Properties predicted by machine learning:

[ML-HSE06+SOC] In0.375Ga0.625As0.125Sb0.875/Hg0.0625Cd0.9375S on In0.125Al0.875Sb(001) (remark: this method failed a lab check): conduction band step from In₀.₃₇₅Ga₀.₆₂₅As₀.₁₂₅Sb₀.₈₇₅ to Hg₀.₀₆₂₅Cd₀.₉₃₇₅S = -0.28 eV
[ML-r²SCAN+rVV10 with HSE06 band edges] BaZrO₃ (110) (Pm-3m)/Li₂CN₂ (100) (I4/mmm) heterostructure: valence band step from Li₂CN₂ to BaZrO₃ = -0.94 eV
[ML-DFT-r2SCAN] Sr₂GaSbO₆ in I4/m, #87, Ga–Sb exchange defect, charge: 0: formation energy of a close antisite pair = 0.98 eV
[ML-r²SCAN+rVV10 with HSE06 band edges] monolayer Bi2Te3 on Ta(111) (remark: this method failed a lab check): n-SBH = -0.59 eV
[ML-DFT-r2SCAN] PrThIr₆ in P4/mmm, #123: bulk modulus B0 = 221 GPa
[ML-DFT-r2SCAN] Ag₅(BF₄)₂F₄ in P-1, #2: bulk modulus B0 = 34.7 GPa
[ML-DFT-r2SCAN] Pt₂Cu(01-11) slab in P-3m1, #164: E_vac − EF = 5.44 eV
[ML-r²SCAN+rVV10] CaAlPTe in P6₃mc, #186: shear modulus μ = 30.0 GPa
[ML-DFT-r2SCAN] LaBO₃ in P2₁/c, #14: lattice contribution to the thermal conductivity at room temperature (directional average, single isotope per element, r2SCAN + BTE) = 2.99 W/(m·K)
[ML-DFT-r2SCAN] InGaP₂ (001) with a ScRe₂ overlayer: interface energy = -0.15 J m-2
[ML-r²SCAN+rVV10] Ag₂LiAsTe₂Ge₂ in P-1, #2: ΔEf = -0.17 eV/atom
[ML-DFT-HSE06] BaAs₂ in P2₁3, #198: high-frequency dielectric constant = 10.2
[an ML model of a dielectric-dependent hybrid+SOC] Ba₀.₅Ca₀.₅ZrO₃–NaNbO₃ heterointerface on a (001) La₀.₅Bi₀.₅In₀.₅Y₀.₅O₃ substrate (remark: this method failed a lab check): valence band step from NaNbO₃ to Ba₀.₅Ca₀.₅ZrO₃ = -0.66 eV
[ML-r²SCAN+rVV10] CuZn (110)/1L-BiOBr junction: work of adhesion W_adh for rigid separation = 0.31 J m-2
[ML-r²SCAN+rVV10] Sr2BeGa2O6 in C2/m: lattice contribution to the thermal conductivity at room temperature (directional average, single isotope per element, r2SCAN + BTE) = 4.2 W/(m·K)
[ML-r²SCAN+rVV10] La2CoNi in R3m: ΔEf = -0.07 eV/atom